{"compound": "MgAl2S4", "space_group": "R-3m", "system": "Al vacancy, in the growth that favours it most", "method": "ML-r2SCAN+rVV10 with HSE06 band edges", "remark": "further charges may be stable", "defect formation energy at mid-gap [eV]": 1.20}
{"compound": "interface of InxGa1−xAs (x = 0.5625) with AlSb (substrate: In0.625Al0.375As(001))", "method": "ML-HSE06+SOC", "remark": "this method failed a lab check", "CBO (AlSb relative to In0.5625Ga0.4375As) [eV]": 0.98}
{"compound": "C2/c Lu2SiO5(11-1) on Fm-3m TaN(100)", "method": "ML-r2SCAN+rVV10", "remark": "this method failed a lab check", "work of separation (WoS) [J m-2]": 1.55}
{"compound": "C22H40N14S4", "space_group": "P-1, No. 2", "method": "ML-r2SCAN+rVV10", "electron effective mass [m₀]": 6.6}
{"compound": "PtAu2CrO6", "space_group": "Cmmm, No. 65", "method": "ML-HSE06", "predicted E_g [eV]": 0.00}
{"compound": "Ca2ScF7", "space_group": "P21/c, No. 14", "method": "ML-r2SCAN", "remark": "without LO-TO splitting", "highest Γ-point phonon frequency [cm-1]": 521}
{"compound": "NiSe (nickel selenide)", "space_group": "P42/mmc, No. 131", "method": "ML-HSE06", "predicted E_g [eV]": 0.00}
{"compound": "orthorhombic tungsten trioxide(001) surface", "space_group": "Pbcn, No. 60", "method": "ML-r2SCAN", "γ_surf [J m-2]": 0.53}
{"compound": "CdSc6Se8(11-20) surface", "space_group": "R-3, No. 148", "method": "ML-r2SCAN", "work function φ [eV]": 3.77}
{"compound": "In0.375Al0.4375Ga0.1875As0.4375Sb0.5625/In0.4375Al0.5625As0.4375Sb0.5625 on InAs(001)", "method": "ML-HSE06+SOC", "remark": "this method failed a lab check", "CBO (In0.4375Al0.5625As0.4375Sb0.5625 relative to In0.375Al0.4375Ga0.1875As0.4375Sb0.5625) [eV]": 0.13}
{"compound": "MgRh2Ga", "space_group": "P4/mmm, No. 123", "method": "ML-r2SCAN", "shear modulus [GPa]": 90}
{"compound": "TaCrB4", "space_group": "P6/mmm", "method": "ML-r2SCAN", "orientation-averaged linear expansion coefficient α(300 K) [ppm/K]": 5.9}